Crystal & Symmetry & Case & Method & Remark & Result \\
\hline
Bi(0001) on top of RuO2(110) & - & - & ML-r2SCAN+rVV10 & this method failed a lab check & work of interfacial separation per unit area 1.13 J/m^2 \\
amorphous Ge44Sb15Se41 & - & - & an ML model of a learned potential & - & specific mass 4.91 g/cc \\
Cs2SnF6 & P-3m1 & (01-16) surface, from the bulk band edges & ML-hybrid DFT (HSE06) & - & IP 10.30 eV \\
amorphous (HfO2)0.655(Ta2O5)0.212(SrO)0.133 & - & - & ML-DFT (r2SCAN) & a learned potential made the glass & static dielectric constant ε0 17.9 \\